Learned estimates of DFT results for real and hypothetical materials (not simulated directly).

With ML-r2SCAN meta-GGA, we obtain for a neutral tin monovacancy in SnPd₂Zr₂ [P4/mbm] (Sn-rich conditions) a formation energy of 2.66 eV.

With ML-r2SCAN meta-GGA, we obtain for Nb11N14 [R3] an estimated band gap of 0.00 eV.

With ML-r2SCAN+rVV10, we obtain for the (0001) face of Mo₂Ge₃ [P3m1] a surface energy of 1.63 J/m².

With ML-r2SCAN+rVV10, we obtain for a neutral oxygen monovacancy in C₁₂H₁₁CdLi₂N₅O₃ [P1̄] (O-rich conditions) a formation energy of 3.14 eV.

With ML-r2SCAN meta-GGA, we obtain for the La–Fe antisite pair in La₂Fe₃P₇Pd₉ [R3̄m] (charge: 0) an energy to exchange two nearby atoms of 3.14 eV.

Calculations on the Re₃Ir/a-HfO₂ interface with ML-r2SCAN meta-GGA (remark: a learned potential made the glass; this method failed a lab check) yield an effective work function of 4.27 eV.

With ML-r2SCAN meta-GGA, we obtain for NbAgLa₂O₆ [P2₁/c] an estimated band gap of 2.61 eV.

Calculations on Fe on Te's site in Cu3VTe4 [P-43m] with ML-r2SCAN+rVV10 with HSE06 band edges (remark: further charges may be stable) yield a transition level above valence band (0/-1) of 0.51 eV.

Calculations on the (0001) face of Ir₂TiHf₂C₂ [R3̄m] with ML-r2SCAN meta-GGA yield a surface energy of 1.47 J/m².

Calculations on the (001) surface of ZnGaCrO4 [Imma] with ML-r2SCAN+U yield an ionization potential of 5.80 eV.

With ML-r2SCAN meta-GGA, we obtain for PtRhZnCr [I4̄m2] a plasma frequency of 3.07 eV.

Calculations on IrScSeS₂ [Pnma] with ML-r2SCAN meta-GGA yield an estimated band gap of 1.09 eV.

Calculations on a-Si₂₁.₁Mg₉.₆Ta₅O₆₄.₃ with ML-r2SCAN meta-GGA (remark: a learned potential made the glass) yield an estimated gap with tail states of 4.01 eV.

With ML-HSE06 hybrid DFT, we obtain for Al₃Y₂Gd₃O₁₂ [Pna2₁] an estimated band gap of 6.28 eV.

With ML-HSE06 + spin-orbit coupling, we obtain for the interface of Si₀.₉₀₆₂₅Ge₀.₀₉₃₇₅ with Si₀.₆₈₇₅Ge₀.₃₁₂₅ grown on Si₀.₆₈₇₅Ge₀.₃₁₂₅(001) (remark: this method failed a lab check) a hole barrier from the first layer into the second of -0.13 eV.

Calculations on the (111) face of Ba₄Te₃S [Pmmm] (from the bulk band edges) with ML-r2SCAN+rVV10 yield an ionization potential of 4.48 eV.